Surrogate-model predictions

ferroelectric orthorhombic HfO2, Si_Hf–Li_i complex / estimated HSE06 / binding energy (positive if they attract) (Si_Hf(-2) + Li_i(+1) → Si_Hf–Li_i(-1)) 1.28 eV
zinc-blende BN, Si_B–Li_i complex / surrogate HSE06 / binding energy (positive if they attract) (Fermi level at the conduction band's bottom) 2.43 eV
HfO4Zr (Pc), S_O–K_i complex, alloy in an ordered configuration / surrogate HSE06 (remark: shallow levels aren't counted) / transition level above valence band (+3/+1) 1.97 eV
4H-CSi (P63mc), Ba_C–S_C complex / estimated HSE06 / binding energy (positive if they attract) (Ba_C(+1) + S_C(+2) → Ba_C–S_C(+3)) -0.13 eV